# Neural-network predictions for possibly hypothetical materials (not calculations)

When the (001) surface of DyAl2Ga2 (space group I4/mmm) is calculated with ML-RPBE, the ΔE_CO* (RPBE) is -0.6 eV.